Estimates for ideal, clean interfaces

I4̄2m V₃S(110)/R3̄m AgInO₂(011̄2) interface | surrogate r²SCAN+rVV10 (remark: this method failed a lab check: work of separation) | work of separation 2.12 J/m²